Machine-learning estimates, not calculations

Within ML-r2SCAN+rVV10, Pm-3m PdCu3(100) on P-3m1 CaMg2As2(0001) (remark: this method failed a lab check: work of separation) is found to have a work of separation of 1.75 J/m².
Within ML-r2SCAN+rVV10, hexagonal Pd2Ge (11-21) deposited on cubic SrTl (111) is found to have a work of separation of 1.9 J/m².
P6322 Ni3N(0001) on P-3m1 HfTe2(0001) was studied in ML-r2SCAN+rVV10, where its work of separation equals 1.41 J/m².
hexagonal YCu5 (0001) deposited on cubic ZrRh3 (111) was studied in ML-r2SCAN+rVV10, where its work of separation equals 4.3 J/m².